Cs4RbNaBi2 (P-6m2) by ML-HSE06 → predicted band gap 0.34 eV
Ge (Fd-3m), Al on Ge's site by ML-HSE06 (remark: further charges may be stable) → (0/-) thermodynamic transition level above the valence band edge 0.02 eV
Cu2HgSe4Ti (I-42m, no. 121), N on the Se site by ML-r²SCAN+rVV10 with HSE06 band edges (remark: further charges may be stable) → (0/-) thermodynamic transition level above the valence band edge 0.03 eV
Al(111) (Fm-3m) on top of MgF2(110) (P42/mnm), fit 3 by ML-r²SCAN+rVV10 with HSE06 band edges (remark: this method failed a lab check) → Schottky barrier Φn 2.23 eV
Be3Zn on top of amorphous Al2O3 by ML-r2SCAN (remark: a learned potential made the glass; this method failed a lab check) → Φm,eff 3.66 eV
amorphous Er0.7Zn0.3O1.35/Ge stack by ML-r²SCAN with hybrid band edges (remark: a learned potential made the glass; this method failed a lab check; 4f levels left out) → conduction band offset of Er0.7Zn0.3O1.35 with respect to Ge 1.97 eV
BO3Sc (R-3c, no. 167), Mg on the Sc site, Δμ at the growth limit of lowest defect ΔHf by ML-r²SCAN with HSE06 band edges (remark: further charges may be stable) → E_form (EF at midgap) -0.26 eV
a-GeSiSe (atomic ratio Ge:Si:Se = 16:14:70) by ML-HSE06 (remark: a learned potential made the glass) → predicted band gap Eg excluding band-tail states 2.50 eV
monolayer Bi2Se3 on Cu(110) by ML-r²SCAN+rVV10 with HSE06 band edges (remark: this method failed a lab check) → Schottky barrier Φn -0.81 eV
Ag6F12Li (P-1, no. 2) by ML-r2SCAN (remark: without LO-TO splitting) → maximum zone-center phonon frequency (no LO-TO splitting) 483 cm-1
Cs2Se2 (Immm) by ML-r²SCAN+rVV10 → bulk modulus B 13.3 GPa
VNi2Ga/diamond(001) by ML-r²SCAN with HSE06 band edges (remark: this method failed a lab check) → Schottky barrier Φn 4.12 eV
BaCaCrO6Ru (P42/mmc, no. 131) by ML-r2SCAN → predicted band gap 0.53 eV
double perovskite LaMgNaO6Te, interstitial H by ML-HSE06 (remark: further charges may be stable) → (+/0) thermodynamic transition level above the valence band edge 3.91 eV
In8SbP7 (F-43m), In migration by the interstitial mechanism, charge: 3, path: the easiest by ML-r²SCAN on a learned potential's paths → migration energy barrier 0.70 eV
Ca2GaMg4Pt3 (P-4m2, no. 115) by ML-r2SCAN → bulk modulus B 73 GPa
Ge2K3O13U3 (P-62c, no. 190) by ML-r²SCAN+U → effective mass of electrons 7.0 m_0
KF(100) (Fm-3m)/GeSb2Te4(0001) (R-3m) by ML-r²SCAN+rVV10 (remark: this method failed a lab check) → W_sep 0.19 J/m^2
IrPm4Si3 (Pmm2, no. 25), neutral missing Pm atom, promethium chemical potential at its upper limit by ML-r2SCAN → defect formation energy 3.05 eV
crystalline NbPt on top of amorphous HfO2, with 4.5 interfacial O atoms per nm² by ML-r2SCAN (remark: a learned potential made the glass) → unrelaxed work of adhesion 3.64 J/m^2
ErFS (P4/nmm, no. 129) by ML-r2SCAN (remark: without LO-TO splitting) → maximum zone-center phonon frequency (no LO-TO splitting) 384 cm-1
amorphous Al54Zn46 oxide by ML-r²SCAN with HSE06's shift (remark: a learned potential made the glass; this method failed a lab check) → predicted Tauc-plot optical bandgap 3.65 eV
Ru(0001)/TiO2(110) (rutile structure) by ML-r²SCAN+rVV10 with HSE06 band edges → Schottky barrier Φn 0.52 eV
ReS2W3 (Pmmn, no. 59) by ML-r2SCAN → formation energy per atom -0.25 eV/atom
Al2Mn2O7 (C2/c, no. 15) by ML-G0W0 with spin-orbit coupling → predicted band gap 3.32 eV
Al3AsS3 (Pmn21, no. 31) by ML-HSE06 with spin-orbit coupling where it matters, averaged at 300 K, over all directions → average hole effective mass (HSE06) 1.02 m_0
Ba3Li4Cu2Sn3S12 (P1) by ML-r2SCAN (remark: without LO-TO splitting) → maximum zone-center phonon frequency (no LO-TO splitting) 414 cm-1
Rb2PtCl6(100) (Fm-3m)/GaP(110) (F-43m) heterojunction by ML-r²SCAN+rVV10 with HSE06 band edges → valence band offset of Rb2PtCl6 with respect to GaP -1.56 eV
SiSc on amorphous HfO2 by ML-r2SCAN (remark: a learned potential made the glass) → unrelaxed work of adhesion 2.91 J/m^2
amorphous SiO2/HfO2 with an oxide layer of 75% Ge and 25% Li by ML-r2SCAN (remark: a learned potential made the glass; this method failed a lab check; the HfO2 is largely crystalline) → Vt shift -0.387 V
Be7CsS2Te12 (P-3, no. 147) by ML-r²SCAN+rVV10 → predicted band gap 0.00 eV
Pr3Ru2Tm2 (510) (C2/c, no. 15) by ML-r2SCAN → surface energy per unit area 0.98 J/m^2